Throughout this document, values are a machine-learned model's estimates of what the named functional would produce, not calculations or measurements. Some random noise has been added.

Applied to As on Zr's site next to Zn on Zr's site in monoclinic ZrO2 (P21/c), ML-estimated hybrid DFT (HSE06) gives the pair binding energy (neutral defects, isolated defects minus complex) as 4.0 eV.
With exchange and correlation described by ML-estimated hybrid DFT (HSE06), the binding energy (positive if they attract) (between neutral defects) for the Ni(i)-Ga(Mo) associate in 2H-MoS2 (#194) is 1.54 eV.
Estimated pairing energy (positive means attraction) for neutral pair from neutral constituents for a defect pair of the aluminum interstitial and the nitrogen interstitial in monoclinic zirconia (P2_1/c) (ML-estimated hybrid DFT (HSE06)): 3.9 eV.
In this work, the Eb (positive if bound) for neutral pair from neutral constituents for a pair made of bromine on the oxygen site and the vanadium interstitial in θ-aluminum oxide at the ML-estimated hybrid DFT (HSE06) level is -0.9 eV.
For a defect pair of a vanadium substitutional on Ga and Cr in an interstitial position in zinc-blende AsGa, we find the ML-estimated hybrid DFT (HSE06) E_bind (energy cost of separating the pair) for neutral defects to be 1.8 eV.
Turning to the (Sc_i + Zr_i) complex in indium monophosphide, the ML-estimated hybrid DFT (HSE06) association energy (neutral defects, positive = bound) amounts to 0.55 eV.
For the (Pd$_\text{Ge}$ + B$_\text{i}$) complex in rutile germanium oxide (No. 136), ML-estimated hybrid DFT (HSE06) gives the E$_{bind}$ (energy released on pairing) for neutral defects as 3.7 eV.
According to ML-estimated hybrid DFT (HSE06), the binding energy (positive if they attract) (between neutral defects) for Co on In's site next to interstitial Hf in zinc-blende InP (F-43m) equals 1.9 eV.
